Machine-learning estimates, not calculations

tetragonal NiF2(100)/zinc-blende BN(110)
functional: surrogate r2SCAN+rVV10
interfacial work of separation: 1 J m⁻²

cubic LaPb3(111)/cubic SrMg(111)
functional: surrogate r2SCAN+rVV10
interfacial work of separation: 1.3 J m⁻²

hexagonal ScTe(10-10)/hexagonal Sr(10-10)
functional: surrogate r2SCAN+rVV10
interfacial work of separation: 0.8 J m⁻²

hexagonal WC(11-20)/inverse perovskite Ti3AlN(111)
functional: surrogate r2SCAN+rVV10
interfacial work of separation: 6 J m⁻²

cubic ScPt3(110)/δ-TaNi3(010)
functional: surrogate r2SCAN+rVV10
interfacial work of separation: 4.7 J m⁻²

tetragonal Pt2Si(112)/orthorhombic WTe2(001)
functional: surrogate r2SCAN+rVV10
interfacial work of separation: 0.8 J m⁻²

Pnma TiSi(001) on Pnma SrCaSi(001)
functional: surrogate r2SCAN+rVV10
remark: this method failed a lab check: work of separation
interfacial work of separation: 1.4 J m⁻²

Nb(110)/WO2(111)
functional: surrogate r2SCAN+rVV10
remark: this method has passed no lab check, and failed one on pairs that react
interfacial work of separation: 3.1 J m⁻²

FeB-type ZrGe(110)/hexagonal Zr5Ge3(10-10)
functional: surrogate r2SCAN+rVV10
interfacial work of separation: 3.8 J m⁻²

hexagonal Hf5Si3(10-10)/tetragonal NbTe4(110)
functional: surrogate r2SCAN+rVV10
interfacial work of separation: 2.3 J m⁻²

rhombohedral MgAl2Se4(0001)/cubic ZnS(111)B
functional: surrogate r2SCAN+rVV10
interfacial work of separation: 0.2 J m⁻²

orthorhombic perovskite SrNbO3(101)/full-Heusler Co2MnSn(100)
functional: surrogate r2SCAN+rVV10
interfacial work of separation: 3.5 J m⁻²

orthorhombic Pb2OClF(010)/cubic BaS(100)
functional: surrogate r2SCAN+rVV10
interfacial work of separation: 0.2 J m⁻²

I4/mmm TiGa3(112) on Fm-3m Ni(111)
functional: surrogate r2SCAN+rVV10
interfacial work of separation: 3.8 J m⁻²

face-centered cubic Pt(100)/cubic Pd3Sn(110)
functional: surrogate r2SCAN+rVV10
interfacial work of separation: 3.7 J m⁻²

tetragonal Mo5Ge3(101)/hexagonal SrAg5(10-10)
functional: surrogate r2SCAN+rVV10
interfacial work of separation: 2.1 J m⁻²